Crystal & Symmetry & Theory & r²SCAN bandgap including SOC [eV] \\
\hline
Ga$_4$H$_{17}$C$_{15}$N$_4$Cl$_9$ & Imm2, orthorhombic & ML-r2SCAN + SOC & 3.27 \\
Hg$_3$ZrSe$_2$F$_6$ & P2$_1$/c, monoclinic & ML-r2SCAN + SOC & 3.50 \\